Rh$_2$RuSn (P4/mmm) was studied in ML-r2SCAN, where its Drude plasma energy ħΩ_p equals 4.98 eV. Within ML-r2SCAN+rVV10, from the Fermi surface, BaSrNi$_3$ (P3m1) is found to have a mean plasma energy ħω_p of 2.84 eV.